Estimates, from a fitted model

# ML-estimated band gap [electron volts]
Cu0.7Ag0.3Se2 | 0.74
Gd0.81Sc1.19Se3 | 1.19
Cu2.06Zn0.82Cd0.2Ge0.57Si0.41Se4 | 1.58
TiS1.8Se0.2 | 0.45
Sb2Se0.24S2.76 | 1.56
Sm4Ti(SO)4 | 1.13
Rb2Hg3Ge2Te8 | 1.13
La(InSe2)3 | 1.06